Calculated results with some random noise added

Calculations on the Al_Hf-Ta_Hf pair in HfO2 (Pca21) with approximate HSE06 (remark: some electrons of Al_Hf–Ta_Hf(-5) may be the host's own; Al_Hf–Ta_Hf(-5) may not be converged; some electrons of Al_Hf–Ta_Hf(-6) may be the host's own; Al_Hf–Ta_Hf(-6) may not be converged) yield a transition level above valence band (-5/-6) of 5.08 eV.